ML-r2SCAN gives Ca3Ir (Pnma) a formation energy of -0.31 eV/atom.

an ML model of a dielectric-dependent hybrid + SOC gives SrZrO3/KNb0.75Sb0.25O3 on KTaO3(001) (remark: this method failed a lab check) an electron barrier from the first layer into the second of -2.52 eV.

ML-r2SCAN+U+rVV10 predicts that Cr2MoO8 (Cmm2) has a hole mass of 6.1 m_e.

ML-r2SCAN predicts that Br2 F1 K3 (Cmc2₁) has a mean electron effective mass of 0.44 m_e.

ML-r2SCAN predicts that the (100) surface of Mn6Co2AsN3 (Cmc21) has a work function of 4.01 eV.

ML-r2SCAN+rVV10 gives palladium(111)/dititanium nitride (111) (remark: this method failed a lab check) a work of separation of 3.96 J/m².

ML-r2SCAN+U predicts that Ca1 O12 Rh1 Ta4 (P1) has a predicted band gap of 1.20 eV.

ML-HSE06 predicts that Mo1 Sn1 Te2 (Pm) has a predicted band gap of 0.00 eV.

ML-r2SCAN predicts that Sr10EuZn4Ni5 (P6/mmm) has a shear modulus of 12.5 GPa.

ML-DD-RSH-CAM gives Zn on P's site in In2AsP (I-42d) (remark: further charges may be stable) a transition level above valence band (+1/0) of 0.65 eV.

ML-r2SCAN+rVV10 gives a film of tetragonal NiSi₃P₄(100) on tetragonal CZTS(100) (remark: this method failed a lab check) a work of separation of 1.60 J/m².

ML-HSE06 gives LiZrP2O7 (P21) an electronic permittivity of 2.74.

ML-r2SCAN gives a (0001) slab of disilicon tritelluride (P3̄1m) an adsorption energy of OH by r2SCAN of 1.04 eV.

ML-r2SCAN+rVV10 gives a film of cubic zirconium dodecaboride (111) on orthorhombic Y₃GaO₆(110) (remark: this method failed a lab check) a work of separation of 1.83 J/m².

ML-r2SCAN predicts that Mg1 N5 P1 Si2 (P2₁) has a mean lattice thermal conductivity with one isotope of each element at 300 K by the Boltzmann equation in r2SCAN of 25.0 W/(m K).

ML-r2SCAN with HSE06 band edges predicts that an arsenic-on-silicon antisite in As9 Si13 (P2/m) (in the growth that favours it most) (remark: further charges may be stable) has a formation energy with Fermi level in mid gap of 0.74 eV.